Surrogate-model predictions

A complex of a Ni interstitial defect and an O interstitial defect in molybdenite (MoS2) (#194) was studied in ML-predicted HSE (remark: shallow levels aren't counted), where its (0/+) donor level above the valence band equals 0.7 eV.

Te on O's site next to interstitial H in alpha-SnO (P4/nmm) was studied in surrogate HSE, where its binding energy of the complex for neutral defects (isolated defects minus complex) equals 0.2 eV.

A complex of a Co interstitial defect and a vanadium interstitial defect in Si was studied in surrogate HSE, where its binding energy of the complex for neutral defects (isolated defects minus complex) equals 0.93 eV.

Within estimated HSE, W on Ga's site next to a vacancy of Ga in wurtzite GaN (P63mc) (remark: shallow levels aren't counted) is found to have a (-/0) acceptor level below the conduction band of 0.6 eV.

The F–vacancy pair moving on the Te sublattice in ZnTe (q = +3) was studied in ML-estimated r²SCAN, where its migration barrier equals 1.38 eV.

La on Zr's site next to Na on Zr's site in HfZrO4 (Pc) (an ordered alloy) was studied in ML-predicted HSE, where its binding energy of the complex for La_Zr^- + Na_Zr^0 -> (La_Zr-Na_Zr)^- (isolated defects minus complex) equals 0.59 eV.

Al on Ga's site next to Sr on Ga's site in β-Ga2O3 (C2/m) was studied in surrogate HSE (remark: shallow levels aren't counted), where its (0/+) donor level above the valence band equals 0.62 eV.

A complex of a substitutional Cl atom and a substitutional Si atom in C (#227) was studied in estimated HSE (remark: shallow levels aren't counted), where its (0/+) donor level above the valence band equals 3.5 eV.

Within estimated HSE, a complex of a Be-on-Hf substitution and a Mo-on-Si substitution in hafnon (HfSiO4) (remark: shallow levels aren't counted) is found to have a (+/2+) double donor level above the valence band of 0.56 eV.

A complex of a Mg-on-Al substitution and a Re-on-Al substitution in AlN was studied in ML-predicted HSE, where its binding energy of the complex for Mg_Al^- + Re_Al^0 -> (Mg_Al-Re_Al)^- (isolated defects minus complex) equals 0.13 eV.

A complex of a Ba-on-B substitution and a Br-on-N substitution in h-BN (#194) was studied in ML-predicted HSE, where its binding energy of the complex for neutral defects (isolated defects minus complex) equals 3.44 eV.

Within ML-predicted HSE, a complex of a substitutional C atom and a Ni interstitial defect in Ge is found to have a binding energy of the complex for neutral defects (isolated defects minus complex) of 0.21 eV.

Within estimated HSE, a complex of a C-on-O substitution and a Na-on-Al substitution in α-Al2O3 is found to have a binding energy of the complex for C_O^4+ + Na_Al^- -> (C_O-Na_Al)^3+ (isolated defects minus complex) of 5.06 eV.

A complex of a Si-on-Zn substitution and a Cu interstitial defect in ZnSe was studied in ML-HSE (remark: shallow levels aren't counted), where its (+/3+) transition level above the valence band equals 1.23 eV.

Cl on P's site next to interstitial Cl in zinc-blende InP (F-43m) was studied in estimated HSE, where its binding energy of the complex for EF at midgap (isolated defects minus complex) equals 1.02 eV.

Within surrogate HSE, a complex of a Na-on-Sn substitution and a P-on-O substitution in rutile SnO2 is found to have a binding energy of the complex for Na_Sn^0 + P_O^5+ -> (Na_Sn-P_O)^5+ (isolated defects minus complex) of 5.97 eV.

Within ML-predicted HSE, W on Ge's site next to a vacancy of O in rutile GeO2 (P42/mnm) is found to have a binding energy of the complex for W_Ge^2+ + V_O^2+ -> (W_Ge-V_O)^4+ (isolated defects minus complex) of -1.47 eV.

Within surrogate HSE, a complex of a Cu-on-La substitution and a Mo-on-La substitution in hexagonal La2O3 is found to have a binding energy of the complex for Cu_La^0 + Mo_La^3+ -> (Cu_La-Mo_La)^3+ (isolated defects minus complex) of 0.65 eV.

Within ML-estimated HSE, a complex of a La-on-Hf substitution and a Fe interstitial defect in m-HfO2 is found to have a binding energy of the complex for La_Hf^- + Fe_i^- -> (La_Hf-Fe_i)^2- (isolated defects minus complex) of 0.19 eV.

A complex of a Cd-on-Zn substitution and a Sn-on-Zn substitution in ZnO was studied in ML-predicted HSE, where its binding energy of the complex for EF at midgap (isolated defects minus complex) equals 0.12 eV.

Within ML-estimated HSE, a complex of a C-on-Si antisite and a Ti-on-Si substitution in 4H-SiC is found to have a binding energy of the complex for neutral defects (isolated defects minus complex) of 0.07 eV.

Be on Ga's site next to interstitial Li in zinc-blende GaP (F-43m) was studied in estimated HSE, where its binding energy of the complex for neutral defects (isolated defects minus complex) equals 2.74 eV.

A complex of a Sr-on-Y substitution and an O self-interstitial in cubic Y2O3 (#206) was studied in ML-HSE, where its binding energy of the complex for Sr_Y^- + O_i^2- -> (Sr_Y-O_i)^3- (isolated defects minus complex) equals -0.38 eV.

A complex of a C-on-As substitution and a Ga-on-As antisite in GaAs was studied in surrogate HSE (remark: shallow levels aren't counted), where its (2-/-) double acceptor level above the valence band equals 0.78 eV.